Formula; Symmetry; Functional; Phonon free energy Fph(200 K) [meV per atom]
Rb(XeF2)2(NF6); I4/mcm, #140; ML-r2SCAN+rVV10; 28
Na2WPo4O12; C2/c, #15; ML-DFT-r2SCAN; 41
Cr6RhF12; R-3, #148; ML-DFT-r2SCAN; 35
UMgNi4; F-43m; ML-DFT-r2SCAN; 11